Estimated by a model fitted to DFT

When Cu(001) deposited on Y-terminated YB2(0001) (aluminium diboride structure) is calculated with ML-estimated r²SCAN+rVV10 (remark: this method has passed no lab check, and failed one on pairs that react), the work of interfacial separation per unit area is 2.81 J/m2.
We ran ML-estimated r²SCAN+rVV10 on Ca(111) deposited on Zr-terminated Zr2SnC(0001) (211 MAX structure) (remark: this method has passed no lab check, and failed one on pairs that react) and found that its work of interfacial separation per unit area is 2.02 J/m2.
When Fm-3m Yb(111) on Pm-3m SrHg(110) is calculated with ML-estimated r²SCAN+rVV10, the interface separation energy is 1.39 J/m2.
We ran ML-estimated r²SCAN+rVV10 on antifluorite Rh2P(100) deposited on cubic Fe(110) and found that its interface separation energy is 4.91 J/m2.
We ran ML-estimated r²SCAN+rVV10 on trigonal Ni2In3(01-11) deposited on hexagonal CrSi2(10-10) (remark: this method failed a lab check: work of separation) and found that its interface separation energy is 2.61 J/m2.
When hexagonal LaCu2(0001) deposited on tetragonal TiAl3(101) is calculated with ML-estimated r²SCAN+rVV10, the interface separation energy is 3.41 J/m2.
We ran ML-estimated r²SCAN+rVV10 on Td-WTe2(001) deposited on cubic Mo3Ga(111) and found that its interface separation energy is 1.83 J/m2.
When tetragonal Ta4N5(100) deposited on L12 ThRh3(100) is calculated with ML-estimated r²SCAN+rVV10, the interface separation energy is 4.06 J/m2.
We ran ML-estimated r²SCAN+rVV10 on tetragonal MnPd(110) deposited on δ-ZnCl2(100) (remark: this method failed a lab check: work of separation) and found that its interface separation energy is 1.02 J/m2.
When trigonal HfTe2(0001) deposited on fcc Rh(110) is calculated with ML-estimated r²SCAN+rVV10, the interface separation energy is 1.6 J/m2.
We ran ML-estimated r²SCAN+rVV10 on ferroelectric orthorhombic ZrO2(110) deposited on orthorhombic antiperovskite Sr3SiO(100) and found that its interface separation energy is 1.48 J/m2.
When tetragonal FePt(001) deposited on tetragonal Zr3GeO8(001) is calculated with ML-estimated r²SCAN+rVV10 (remark: this method failed a lab check: work of separation), the interface separation energy is 2.25 J/m2.
We ran ML-estimated r²SCAN+rVV10 on cubic OsSi(100) deposited on tetragonal BaS3(001) and found that its interface separation energy is 1.99 J/m2.
We ran ML-estimated r²SCAN+rVV10 on orthorhombic RuB2(100) deposited on cubic Rb2S(111) (remark: this method failed a lab check: work of separation) and found that its interface separation energy is 0.68 J/m2.
We ran ML-estimated r²SCAN+rVV10 on trigonal Sc2C(0001) deposited on hexagonal Hf(10-11) and found that its interface separation energy is 3.03 J/m2.
We ran ML-estimated r²SCAN+rVV10 on Fd-3m ZnGa2O4(100) on Fm-3m SnF3(100) and found that its interface separation energy is 1.47 J/m2.